Output of a DFT surrogate for known or invented materials (not simulated directly)

Calculations on La3Cu3Al (No. 63) with ML-DFT (r2SCAN) yield a ħω_p of 2.59 eV.

With ML-DFT (r2SCAN), we obtain for PaAs2 (No. 129) a ħω_p of 3.70 eV.

Calculations on GaMnCuSi2 (No. 119) with ML-DFT (r2SCAN) yield a ħω_p of 3.73 eV.

With ML-DFT (r2SCAN), we obtain for Y2OsC2 (No. 62) a Drude plasma frequency calculated with r2SCAN of 2.44 eV.

With ML-DFT (r2SCAN), we obtain for CoPt2Zn8 (No. 71) a ħω_p of 4.14 eV.

With ML-DFT (r2SCAN), we obtain for Sc4AgZn2Ga (No. 8) a ħω_p of 2.90 eV.

With ML-r²SCAN+rVV10, we obtain for Y4TiSb5 (P-3m1) a ħω_p of 2.13 eV.

Calculations on Sc12Ni6Si (No. 204) with ML-DFT (r2SCAN) yield a ħω_p of 1.63 eV.

With ML-DFT (r2SCAN), we obtain for Sr2Zr2Pt3 (No. 166) a ħω_p of 2.78 eV.

Calculations on BaSrCa2La2Mg2Pt (No. 107) with ML-DFT (r2SCAN) yield a ħω_p of 2.18 eV.

With ML-DFT (r2SCAN), we obtain for Y4NiIrRu6 (No. 129) a ħω_p of 3.51 eV.

With ML-DFT (r2SCAN), we obtain for Pd7InTe2 (I4/mmm) a ħω_p of 3.98 eV.

With ML-DFT (r2SCAN), we obtain for Re3Tc21H4Ru8 (C2) a ħω_p of 3.61 eV.

Calculations on La2Nd4SiGa3 (No. 115) with ML-DFT (r2SCAN) yield a ħω_p of 2.09 eV.

With ML-DFT (r2SCAN), we obtain for CrFeP2 (No. 11) a ħω_p of 2.37 eV.

Calculations on SiNp2Ni9 (No. 166) with ML-DFT (r2SCAN) yield a ħω_p of 1.88 eV.

Calculations on NiCu5Al6 (Cmmm) with ML-DFT (r2SCAN) yield a ħω_p of 5.76 eV.

With ML-DFT (r2SCAN), we obtain for Ta2Mo3 (No. 123) a ħω_p of 6.95 eV.

Calculations on LaCuPBr (No. 129) with ML-DFT (r2SCAN) yield a ħω_p of 1.15 eV.

With ML-r²SCAN+U, we obtain for Ag2Ca2SbC6 (No. 12) a ħω_p of 3.58 eV.

With ML-DFT (r2SCAN), we obtain for V5FeP8W8 (No. 7) a ħω_p of 2.12 eV.

With ML-DFT (r2SCAN), we obtain for Sr5MgIn4 (No. 123) a ħω_p of 4.55 eV.

With ML-r²SCAN+U, we obtain for Cu3CrF8 (C2) a ħω_p of 0.49 eV.

Calculations on SrNiAl5 (No. 123) with ML-DFT (r2SCAN) yield a ħω_p of 4.98 eV.

Calculations on La8GeAs5 (No. 82) with ML-r²SCAN+rVV10 yield a ħω_p of 1.89 eV.

With ML-DFT (r2SCAN), we obtain for Sc3Ni (Cmcm) a ħω_p of 2.15 eV.

With ML-DFT (r2SCAN), we obtain for Sc5NS4 (I4/mmm) a ħω_p of 4.50 eV.

Calculations on ScRhPdBi2 (No. 14) with ML-r²SCAN+rVV10 yield a ħω_p of 3.27 eV.

With ML-DFT (r2SCAN), we obtain for RhPt3Ge4 (No. 6) a ħω_p of 3.83 eV.

With ML-DFT (r2SCAN), we obtain for ScCuZn11 (No. 12) a ħω_p of 5.61 eV.

With ML-r²SCAN+rVV10, we obtain for PtWSe3 (No. 166) a ħω_p of 2.20 eV.

Calculations on MnNi6Pd (No. 2) with ML-DFT (r2SCAN) yield a ħω_p of 5.32 eV.